However they are worded, all statements below give machine-learned estimates of the named method's results, not calculations or measurements. Some random noise has been added.

The value we adopt for the estimated HSE06 stepwise interstitial binding energy of a complex of one vacancy and four Mg on adjoining lattice sites in Ge with the O interstitial attached (remark: all defects neutral) is about 5.2 eV.
Question: For the Niᵢ-Hᵢ associate in cuprite (Cu₂O), what is the association energy (positive if bound) for neutral pair from neutral constituents in estimated HSE06? Answer: 1.6 eV.
Result for the complex formed when the Co interstitial joins a dopant-vacancy complex of composition C3V in diamond-cubic Ge (Fd-3m) (remark: all defects neutral), estimated HSE06 level, interstitial trapping energy: 2.79 eV.
The value we adopt for the estimated r²SCAN segregation energy (energy change on moving the dopant from inside the semiconductor to its most stable interface site) of interstitial F at the interface between ZrSi2 and Si(110) (remark: an idealized interface) is -2.1 eV.
What does estimated HSE06 give for the pairing energy for neutral pair from neutral constituents (isolated defects minus complex) of an Au substitutional on Ge complexed with a Zr substitutional on Si (AuGe–ZrSi) in zinc-blende SiGe (an ordered alloy)? about 0.7 eV.
According to estimated HSE06, the binding energy (positive if they attract) (between neutral defects) for La on In's site next to interstitial Hf in InGaZnO4 (P2/m, an ordered alloy) equals about 0.5 eV.
With exchange and correlation described by estimated HSE06, the pairing energy (isolated defects minus complex) for neutral defects for a pair made of a Re-for-Si substitution and a Sb-for-C substitution (Re_Si–Sb_C) in 3C-CSi (No. 216) is 1.9 eV.
For reference, the estimated r²SCAN interface segregation energy (lowest-energy interface site minus semiconductor bulk site) for P on a host lattice site at the interface between TiNi2Ga and Si(001) (remark: an idealized interface) is -0.1 eV.
We consider a cluster of one Be and one Se substituted next to a vacancy in Ge, for which the estimated HSE06 total complex binding energy (summed formation energies of the neutral constituents minus that of the neutral cluster) is 3.3 eV.
The estimated HSE06 cumulative binding energy for a monovacancy with one Se and two As substituted in its first shell in diamond-cubic germanium (Fd-3m, No. 227) (remark: all defects neutral) is 5.20 eV.
